# Predictions of a model fitted to DFT for materials that may not exist

amorphous germanium-antimony-selenium-sulfur (11 at.% Ge, 7 at.% Sb, 38 at.% Se and 44 at.% S) | ML-HSE06 (remark: a learned potential made the glass) | predicted E_g excluding tail states: 2.41 eV
amorphous Al35Mg32As26Ta7 oxide | ML-r²SCAN (remark: a learned potential made the glass) | predicted E_g including tail states: 3.76 eV
amorphous Si22.8La15.8O45.4N16 | ML-HSE06 (remark: a learned potential made the glass) | predicted E_g including tail states: 4.41 eV
amorphous Y65Mg27As8 oxide | ML-r²SCAN (remark: a learned potential made the glass) | predicted E_g including tail states: 3.70 eV
amorphous Se51La32Y17 oxide | ML-r²SCAN (remark: a learned potential made the glass) | predicted E_g including tail states: 3.47 eV
amorphous Ti15.8Si12.6La6.7O61N3.9 | ML-HSE06 (remark: a learned potential made the glass) | predicted E_g including tail states: 3.96 eV
amorphous gallium-antimony-selenium (9 at.% Ga, 46 at.% Sb and 45 at.% Se) | ML-r²SCAN+D3 (remark: a learned potential made the glass) | predicted E_g excluding tail states: 1.23 eV
amorphous germanium-silicon-selenium-sulfur (16 at.% Ge, 11 at.% Si, 71 at.% Se and 2 at.% S) | ML-HSE06 (remark: a learned potential made the glass) | predicted E_g excluding tail states: 2.48 eV
amorphous aluminum-antimony-tellurium-selenium (10 at.% Al, 38 at.% Sb, 21 at.% Te and 31 at.% Se) | ML-HSE06 (remark: a learned potential made the glass) | predicted E_g excluding tail states: 1.63 eV
amorphous silicon-arsenic-tellurium-selenium (15 at.% Si, 7 at.% As, 25 at.% Te and 53 at.% Se) | ML-HSE06 (remark: a learned potential made the glass) | predicted E_g excluding tail states: 1.98 eV
amorphous antimony-selenium-sulfur (7 at.% Sb, 52 at.% Se and 41 at.% S) | ML-HSE06 (remark: a learned potential made the glass) | predicted E_g excluding tail states: 2.25 eV
amorphous Ta64S26Ti10 oxide | ML-HSE06 (remark: a learned potential made the glass) | predicted E_g including tail states: 4.37 eV